Estimates, from a fitted model

Columns: ML-estimated band gap E_g [eV]; ML-estimated enthalpy of formation [eV/atom]; ML-estimated bulk modulus [GPa]
TbB₇IO₁₅, 4.02, -2.51, 51
Ga₂CuO₄, 2.66, -1.85, 181
Al₁₃S₁₇I₃ (space group P6₃), 3.82, -1.30, 26.2
CaAl₀.₇₈Ga₁.₂₂GeS₆, 3.27, -1.19, 44.1
Tl₂Cr₂PdS₅, 0.72, -0.67, 46.3
Ir₃In₀.₈Tl₁.₂S₂, 0.91, -0.31, 105
SnCl₀.₉F₀.₁I, 2.90, -0.85, 20.0
Nd₂Te₂.₉₄P₀.₀₆, 1.02, -1.67, 57
Ga0.92In0.08Se, 1.99, -0.81, 34.1
Cs5As0.75P4.25Se12, 2.04, -0.74, 12.2
Co3Ge1.8In0.2S2, 0.46, -0.38, 114
Ca₂Te₃O₈, 4.00, -1.95, 35.5
Rb₂Eu₅Sn₃As₈, 0.37, -0.92, 34.8
SbBrO, 2.99, -1.13, 25.0
KDySe₂, 3.09, -1.99, 39.9
Sn₀.₆In₀.₄Bi₂Te₄, 0.25, -0.26, 36.1